Estimates, from a fitted model

# ML-estimated average atomic volume [Å³]; ML-estimated bulk modulus B [GPa]; ML-estimated total thermal conductivity [W m⁻¹ K⁻¹]
Zn₂In₄FeH₈N₂O₃ is 11.96 45.9 2.19
Eu₇SbCl₁₂ is 27.0 36.5 0.88
F₇Gd₂LaS is 14.86 93 1.75
NaSm(SiS₃)₂ is 22.2 37.2 1.08
ErCuSe₂ClO₆ is 15.58 40.5 2.00
Gd₂PbTe₂W₂O₁₄ is 14.33 80 1.14
IBN0.35Cl0.65F3 is 19.75 11.2 1.11
Sr₂HBN₂ is 16.26 60 3.46